{"compound": "(310) Mg3W2Ga5 surface", "space_group": "Pnma", "method": "ML-r2SCAN", "work function Φ [eV]": 4.07}